# Learned estimates of DFT results for materials that may not exist (not calculations)

Task: estimate the ML-r²SCAN result for the (W_Sn + Sn_W) defect complex in WSn16Ca7O32 [P1, no. 1] (charge: 0).
Answer: close anti-site pair energy 0.38 eV

Task: estimate the ML-r²SCAN result for the (Li_Mn + Mn_Li) defect complex in Mn4Li3LaO12 [Im-3, no. 204] (charge: 0).
Answer: close anti-site pair energy 1.28 eV

Q: What does ML-r²SCAN give for K and Nb on each other's sites in KNb4O4F2 [P4/mmm] (charge: 0)?
A: The close anti-site pair energy is 5.67 eV.

Q: What does ML-r²SCAN give for the (Ni_Ta + Ta_Ni) defect complex in Ta2Ni4Ca [I4/mcm, no. 140] (charge: 0)?
A: The close anti-site pair energy is 2.04 eV.